All values below are estimates from a machine-learned model of what the named method would give, not calculations or measurements. Some random noise has been added.

For interstitial Nb adjacent to interstitial vanadium in β-Si3N4 (P63/m), the surrogate HSE06 binding energy E_b (neutral defects, positive = bound) is 1.76 eV.
When a nearest-neighbor Bi_N–H_N pair in AlN is treated with surrogate HSE06, the binding energy (energy cost of separating the pair) for neutral defects is 0.7 eV.
For a system consisting of interstitial Fe next to interstitial H in InGaZnO4 (P2/m, an ordered alloy), the surrogate HSE06 complex binding energy for neutral pair from neutral constituents (energy released on pairing) is about 0.60 eV.
Method: surrogate HSE06; property: pair binding energy for neutral defects (positive means attraction); structure: a vacant O site paired with Ge incorporated on the Ti sublattice in anatase (titanium(IV) oxide); value: 0.7 eV.
Surrogate HSE06 puts the pairing energy (neutral defects, positive = bound) for a pair made of an interstitial Ta atom and a substitutional vanadium impurity at the Al site in rhombohedral LaAlO3 at 3.4 eV.
The surrogate HSE06 binding energy (energy released when two neutral defects form a neutral pair) for an adsorbed Mn atom as a nearest neighbour of substitutional O on the Se site in monolayer MoSe2 is 0.5 eV.
With exchange and correlation described by surrogate HSE06, the Eb (neutral pair from neutral constituents, positive = bound) for interstitial H next to interstitial Hf in zinc-blende GaSb (F-43m) is 1.9 eV.
The surrogate HSE06 value of the Eb (neutral pair from neutral constituents, positive = bound) for Fe on Ga's site next to interstitial N in zinc-blende GaSb (F-43m) is 1.5 eV.
For the E_bind for neutral pair from neutral constituents (positive means attraction) of the oxygen-chlorine pair (Oᵢ–Cl_Se) in cubic ZnSe, surrogate HSE06 yields 1.8 eV.
For a system consisting of Mo_i–F_i in zircon (ZrSiO4), the surrogate HSE06 complex binding energy for neutral pair from neutral constituents (positive if bound) is about 5.3 eV.
Within the surrogate HSE06 approximation, the association energy (neutral defects, positive if bound) for Cd on In's site next to interstitial S in zinc-blende InP (F-43m) takes the value 0.4 eV.
Within the surrogate HSE06 approximation, the binding energy of the complex (neutral defects, positive = bound) for Sc on Mg's site next to interstitial Au in MgO (Fm-3m) takes the value 4.19 eV.
The entry for a vanadium interstitial defect paired with a tantalum interstitial defect in 2H-WS<sub>2</sub> (P6<sub>3</sub>/mmc, hexagonal) records the surrogate HSE06 pair binding energy (positive if bound) for neutral defects as 1.0 eV.
For the binding energy (positive if they attract) (between neutral defects) for Fe on Ti's site next to Ta on Ti's site in rutile TiO2 (P42/mnm), the surrogate HSE06 value is 2.86 eV.
This section concerns interstitial Mn next to interstitial Ti in 3C-SiC (F-43m), whose complex binding energy for neutral defects (positive = bound) in surrogate HSE06 is 1.93 eV.
For Cu(Ga)–Te(Sb) in GaSb, the surrogate HSE06 binding energy (positive if they attract) (between neutral defects) is 1.0 eV.
Question: For the Si$_{As}$-O$_{i}$ associate in cubic boron arsenide (F$\bar{4}$3m), what is the E$_b$ (neutral defects, > 0 is attractive) in surrogate HSE06? Answer: about 1.6 eV.
